ML-r²SCAN predicts that Ga₂InNb₂Ti₅Hf (space group Pnma, orthorhombic) has an interband contribution to ε_2 at 2 eV of 24.